Calculated results with some random noise added

| Compound | Space group | Case | Theory | Remark | Result |
|---|---|---|---|---|---|
| diamond cubic Si | Fd-3m | Bi on Si's site next to C on Si's site | approximate HSE06 | - | E_b (neutral defects, isolated defects minus complex) 0.25 eV |
| α-alumina | - | yttrium substitutional on aluminum next to a zirconium substitutional on aluminum | approximate HSE06 | some electrons of Y_Al–Zr_Al(-3) may be the host's own | E_b (Y_Al (q = 0) + Zr_Al (q = -1) + 2 e⁻ ⇌ (Y_Al-Zr_Al) (q = -3), isolated defects minus complex) 0.77 eV |
| 4H-silicon carbide | - | magnesium substitutional on silicon next to the carbon self-interstitial | approximate HSE06 | Mg_Si–C_i can rearrange into a lower defect | (+1/0) defect level above the top of the valence band 1.2 eV |
| polar orthorhombic hafnium oxide | Pca2_1, no. 29 | nitrogen substitutional on oxygen next to a scandium substitutional on hafnium | approximate HSE06 | - | (+1/0) defect level below the bottom of the conduction band 3.73 eV |
| alpha-quartz silica | - | carbon substitutional on oxygen next to a fluorine substitutional on oxygen | approximate HSE06 | C_O–F_O(0) has rearranged away from the named sites; C_O–F_O(-1) has rearranged away from the named sites | (0/−1) defect level above the top of the valence band 4.6 eV |
| wurtzite gallium nitride | P6_3mc, no. 186 | calcium substitutional on gallium next to a cadmium substitutional on gallium | approximate HSE06 | - | E_b (Fermi energy at mid-gap, isolated defects minus complex) -0.41 eV |
| monoclinic zirconia | P2_1/c, no. 14 | nitrogen substitutional on oxygen next to a strontium substitutional on zirconium | approximate HSE06 | N_O–Sr_Zr(0) has rearranged away from the named sites; the host may rearrange around N_O–Sr_Zr(0) | (+2/0) defect level above the top of the valence band 1.95 eV |